Approximate values from a learned model for possibly hypothetical materials

GaAsSb (Sb fraction 0.5625)/AlGaAs (Al fraction 0.5), coherently strained to (110)-oriented In0.375Al0.625As / ML-HSE06 + SOC (remark: this method failed a lab check) / valence band offset of GaAs0.4375Sb0.5625 with respect to Al0.5Ga0.5As 0.74 eV
film of PtIn2 on β-Ga2O3(-201) / ML-r2SCAN with HSE06 band edges (remark: this method failed a lab check) / Φ_Bn 0.66 eV
SnLaCuTeS2 [Cmcm] / ML-hybrid DFT (HSE06) / estimated E_g 1.55 eV
silver bismuth zirconium sulfide (Ag3Bi3ZrS8) [R-3m] / ML-DFT (r2SCAN) / incompressibility 59 GPa